Values estimated by a neural network for possibly hypothetical materials.

[ML-r2SCAN] titanium gallium antimonide Ti₅GaSb₂ [I4/mcm, No. 140] (remark: without LO-TO splitting): highest-frequency Γ mode without LO–TO splitting = 339 1/cm